Values estimated by a neural network for materials that may not exist (not first-principles results)

Calculations on HoRh(100)/hexagonal CdSe(0001)A with ML-r2SCAN+rVV10 with HSE06 band edges (remark: this method failed a lab check; 4f levels left out) yield an n-type barrier height of -0.1 eV.

Calculations on C vacancy in Th2Al8Ga4C11 in P4/mbm with ML-DD-RSH-CAM (remark: further charges may be stable) yield a charge-state transition level (+/0) referenced to the VBM of 0.9 eV.

With ML-HSE06 + spin-orbit coupling, we obtain for the interface of Ga0.75In0.25As with Al0.375In0.625As on In0.375Al0.625As(001) (remark: this method failed a lab check) a valence-band edge of In0.25Ga0.75As above that of In0.625Al0.375As of 0.2 eV.

With ML-DFT-r2SCAN, we obtain for the ErRu2Ge (111) surface in Pnma, #62 an E_vac − E_F of 3.8 eV.

Calculations on the single-layer GaTe/Ti(0001) interface with ML-r2SCAN+rVV10 yield an unrelaxed work of adhesion of 1.8 J m⁻².

Calculations on Mg3Sc6Hf2Te16 in C2/m, #12 with ML-DFT-HSE06 yield an estimated bandgap energy of 0.9 eV.

Calculations on monolayer TiS3 on Ca2N with ML-r2SCAN+rVV10 yield an unrelaxed work of adhesion of 2.9 J m⁻².

Calculations on P63/mmc Nb2GaC(0001) on I-42m Cu2WS4(001) with ML-r2SCAN+rVV10 (remark: this method failed a lab check) yield a work of separation (WoS) of 2.5 J m⁻².

With ML-DFT-r2SCAN, we obtain for LuCr/amorphous Al2O3 (remark: a learned potential made the glass; this method failed a lab check) an EWF of 3.4 eV.

With ML-r2SCAN with HSE06's shift, we obtain for amorphous Hf62Te38 oxide (remark: a learned potential made the glass; this method failed a lab check) an estimated optical band gap (Tauc) of 4.0 eV.

Calculations on a F interstitial in thallium trifluoride in R-3c, #167 with ML-DFT-HSE06 (remark: further charges may be stable) yield a charge-state transition level (+/0) referenced to the VBM of 1.3 eV.

Calculations on amorphous Se66Ca29Y5 oxide with ML-r2SCAN with HSE06's shift (remark: a learned potential made the glass; this method failed a lab check) yield an estimated optical band gap (Tauc) of 4.7 eV.